Estimates, from a fitted model

Table. ML-estimated bandgap [eV].
Ir₂Tl₃O₆ | 0.64
BiOBr₀.₇I₀.₃ | 1.98
KBi5PbO9 | 2.58
Hg3In2(SeCl4)2 | 3.26
TlBi0.12Sb0.88Te2 | 0.22
LiCu₃TbTe₃.₈Se₀.₂ | 0.91
Ba₃Cs₂Sb₂P₂O₁₄ | 4.25
Cs0.7Rb0.3Sn2Br5 | 3.18
NiH₂Se₂ | 1.25
CoAsO₄ | 2.15
BiRbCs₂Cl₆ | 3.34
Nb0.05Mo0.95Te2 | 0.87
Zn₀.₄Mg₀.₆O | 5.32
Nb₂K₃FTe₁₁ | 0.84
Mo₂K₃AsSe₁₁ | 1.46
Mg₁.₀₃₇₉Sr₀.₀₃₂₁Ga₁.₉₄O₄ | 5.23
Hg₃B₁.₃₃Bi₀.₆₇S₆ | 1.99
AlTlSe₀.₆₈S₁.₃₂ | 2.42
CuAlBr₂.₈Cl₁.₂ | 4.25
Cr₆In₁₉.₂Ga₁₂.₈S₂₁ | 1.10
In₃As₁.₆₆P₁.₃₄ | 0.81
SmTi₀.₉₅Nb₀.₀₅O₃ | 0.80
Ag₂MgSiS₄ | 3.27
GeHfS₄ | 2.30
ZnSe₀.₉₅P₀.₀₅ | 2.57
RuAs₁.₈₄P₀.₁₆ | 0.78
Rb₂Se₇W₂ | 1.54
Pt0.97Se1.48S0.52 | 0.85
FeBiS3O9 | 2.61
Li₅InTe₀.₂Se₃.₈ (P2₁/m) | 2.72
NaCr₀.₁Co₀.₉O₂ | 1.48
BaSeF | 2.10